Estimated by a model fitted to DFT

ML-estimated HSE06 hybrid DFT gives Be on C's site next to Cl on Si's site in 4H-SiC (P63mc) (remark: shallow levels aren't counted) a (+/0) thermodynamic transition level above the valence band edge of 1.73 eV. ML-HSE06 hybrid DFT gives substitutional C on the O site complexed with substitutional Ta on the Sn site in rutile SnO2 (P4_2/mnm, No. 136) (remark: shallow levels aren't counted) a (5+/3+) thermodynamic transition level above the valence band edge of 1.27 eV. ML-HSE06 hybrid DFT predicts that substitutional Ti on the Al site complexed with interstitial Na in 2H-AlN has an Eb (energy cost of separating the pair) for (Ti_Al-Na_i)^- formed from Ti_Al^- + Na_i^+ + e⁻ of 1.21 eV. estimated HSE06 hybrid DFT predicts that substitutional N on the P site complexed with substitutional Ti on the In site in cubic InP (F-43m, No. 216) (remark: shallow levels aren't counted) has a (+/0) thermodynamic transition level above the valence band edge of 0.81 eV. ML-predicted HSE06 hybrid DFT predicts that substitutional In on the Ga site complexed with substitutional W on the Ga site in zinc-blende GaAs (remark: shallow levels aren't counted) has a (0/-) thermodynamic transition level below the conduction band edge of 0.03 eV. ML-predicted r2SCAN meta-GGA predicts that diffusion of the C_Ga-Va_Ga complex in zinc-blende GaSb (q=-2) has a migration barrier of 2.24 eV. estimated HSE06 hybrid DFT predicts that Fe on Zr's site next to interstitial Fe in HfZrO4 (Pc) (an ordered alloy) (remark: shallow levels aren't counted) has a (3-/4-) thermodynamic transition level above the valence band edge of 5.44 eV. estimated HSE06 hybrid DFT predicts that Al diffusing interstitially in β-Ga2O3 (q=+1) has a migration barrier of 1.19 eV. ML-predicted r2SCAN meta-GGA gives As diffusing interstitially in rhombohedral LaAlO3 (q=+5) a migration barrier of 2.74 eV. ML-estimated HSE06 hybrid DFT predicts that substitutional Cd on the Si site complexed with substitutional Sn on the Si site in α-quartz SiO2 has an Eb (energy cost of separating the pair) for (Cd_Si-Sn_Si)^- formed from Cd_Si^- + Sn_Si^0 of 0.19 eV. ML-estimated HSE06 hybrid DFT predicts that interstitial Na next to interstitial O in C (Fd-3m) has an Eb (energy cost of separating the pair) for EF at midgap of 0.97 eV. ML-predicted HSE06 hybrid DFT predicts that substitutional Sn on the Zn site complexed with interstitial Fe in Ga1 In1 O4 Zn1 (P2/m, No. 10) (an ordered alloy) (remark: shallow levels aren't counted) has a (4+/3+) thermodynamic transition level above the valence band edge of 0.99 eV.